Surrogate-model predictions for real and hypothetical materials (not calculations)

MgF2 (100)–Cu (001) interface by ML-r2SCAN+rVV10 (remark: this method failed a lab check) -> ideal work of separation 0.4 J/m2
ZnF2 (100)–AgMg (110) interface by ML-r2SCAN+rVV10 (remark: this method failed a lab check) -> ideal work of separation 1.3 J/m2
Ca(111) on SnO2(101) (rutile structure) by ML-r2SCAN+rVV10 (remark: this method failed a lab check) -> ideal work of separation 3.7 J/m2
Rh(111) on Pd2Si(11−21) (Fe2P structure) by ML-r2SCAN+rVV10 (remark: this method failed a lab check) -> ideal work of separation 4.0 J/m2
Ag(111) on NaCl(001) (rock salt structure) by ML-r2SCAN+rVV10 (remark: this method failed a lab check) -> ideal work of separation 0.4 J/m2
Na2O (111)–AgMg (110) interface by ML-r2SCAN+rVV10 (remark: this method failed a lab check) -> ideal work of separation 0.4 J/m2
ZnTiO3 (0001)–Ba (110) interface by ML-r2SCAN+rVV10 (remark: this method failed a lab check) -> ideal work of separation 2.0 J/m2
BaF2 (110)–Sr (001) interface by ML-r2SCAN+rVV10 (remark: this method failed a lab check) -> ideal work of separation 0.5 J/m2